Estimates, from a fitted model

Worth remembering: LuMgInO₄ has an ML-estimated energy gap of 4.28 electronvolts.
ML-estimated ε_0 of thulium orthoniobate (TmNbO₄) is 16.7 at RT.